# Predictions of a model fitted to DFT for materials that may not exist (not calculations)

ML-DFT-r2SCAN run on Ti4Ir3Cu (Fmmm) finished: r.m.s. Fermi speed = 3.3 ×10⁵ m/s